At the ML-r2SCAN meta-GGA level, Ni₁₇La₂N₂ in Cmc2₁ shows a cohesive energy of 4.79 eV/atom.
At the ML-r2SCAN+rVV10 level, PtK₄H₆ in R-3c shows a cohesive energy of 2.53 eV/atom.
According to ML-r2SCAN+rVV10, C6H4CuN5 in P-1 has a cohesive energy of 5.09 eV/atom.
At the ML-r2SCAN meta-GGA level, Ca2WS5 in I4cm shows a cohesive energy of 4.64 eV/atom.
At the ML-r2SCAN meta-GGA level, W₅SiB₁₈ in P3m1 shows a cohesive energy of 6.71 eV/atom.
At the ML-r2SCAN meta-GGA level, AlGaSc₂Se₆ in Pmn2₁ shows a cohesive energy of 4.38 eV/atom.
According to ML-r2SCAN meta-GGA, Pb₅Te in Imm2 has a cohesive energy of 2.73 eV/atom.
At the ML-r2SCAN meta-GGA level, Rh₂GaCr in Pmm2 shows a cohesive energy of 4.72 eV/atom.
At the ML-r2SCAN meta-GGA level, BeNi₆Ta in Fm-3m shows a cohesive energy of 5.21 eV/atom.
At the ML-r2SCAN meta-GGA level, Y2ZnGa8 in P4/mmm shows a cohesive energy of 3.28 eV/atom.
According to ML-r2SCAN meta-GGA, InY₄SbS₉ in Aea2 has a cohesive energy of 4.97 eV/atom.
At the ML-r2SCAN+rVV10 level, Pa₂Sr₄K₆TeCl₂₀ in Cmcm shows a cohesive energy of 4.15 eV/atom.